# Learned estimates of DFT results (not simulated directly)

compound, method, remark, result
"melt-quenched amorphous As–Sb–Te–Se (12 at.% As, 50 at.% Sb, 19 at.% Te and 19 at.% Se)", ML-HSE06 hybrid DFT, a learned potential made the glass, predicted E_g (without band tails) 1.28 eV
melt-quenched amorphous silicon yttrium oxide (Y/(Si+Y) = 0.14), ML-HSE06 hybrid DFT, a learned potential made the glass, predicted gap with tail states 6.06 eV
melt-quenched amorphous SiLaAlOx (Si:La:Al = 68:17:15), ML-r2SCAN meta-GGA, a learned potential made the glass, predicted gap with tail states 4.41 eV
"melt-quenched amorphous Ga–Si–Te–S (10 at.% Ga, 2 at.% Si, 3 at.% Te and 85 at.% S)", ML-HSE06 hybrid DFT, a learned potential made the glass, predicted E_g (without band tails) 2.34 eV
amorphous As26Sb20S41Se13, ML-r2SCAN+D3, a learned potential made the glass, predicted E_g (without band tails) 1.76 eV
amorphous Ge15Si11Te74, ML-HSE06 hybrid DFT, a learned potential made the glass, predicted E_g (without band tails) 1.36 eV
amorphous Ge21Sb4Te75, ML-HSE06 hybrid DFT, a learned potential made the glass, predicted E_g (without band tails) 1.22 eV
"melt-quenched amorphous Al-Si-O-N (cation ratio Al:Si = 58:42, N/(N+O) = 0.28)", ML-r2SCAN meta-GGA, a learned potential made the glass, predicted gap with tail states 3.47 eV
"melt-quenched amorphous Si–As–Te (6 at.% Si, 33 at.% As and 61 at.% Te)", ML-HSE06 hybrid DFT, a learned potential made the glass, predicted E_g (without band tails) 1.39 eV
amorphous Al45Ge40Ta15 oxynitride with 10% N, ML-r2SCAN meta-GGA, a learned potential made the glass, predicted gap with tail states 3.29 eV
"melt-quenched amorphous Ge–Si–Se–S (3 at.% Ge, 7 at.% Si, 71 at.% Se and 19 at.% S)", ML-HSE06 hybrid DFT, a learned potential made the glass, predicted E_g (without band tails) 2.47 eV
melt-quenched amorphous SiLaTiOx (Si:La:Ti = 62:32:6), ML-r2SCAN meta-GGA, a learned potential made the glass, predicted gap with tail states 3.80 eV
"melt-quenched amorphous Si-Sc-O-N (cation ratio Si:Sc = 63:37, N/(N+O) = 0.11)", ML-HSE06 hybrid DFT, a learned potential made the glass, predicted gap with tail states 4.73 eV
"melt-quenched amorphous Si–Te–Se (8 at.% Si, 85 at.% Te and 7 at.% Se)", ML-HSE06 hybrid DFT, a learned potential made the glass, predicted E_g (without band tails) 1.27 eV
melt-quenched amorphous TeAlTiOx (Te:Al:Ti = 56:34:10), ML-r2SCAN meta-GGA, a learned potential made the glass, predicted gap with tail states 2.55 eV
"melt-quenched amorphous Si-Ti-Ta-O-N (cation ratio Si:Ti:Ta = 85:9:6, N/(N+O) = 0.09)", ML-r2SCAN meta-GGA, a learned potential made the glass, predicted gap with tail states 2.66 eV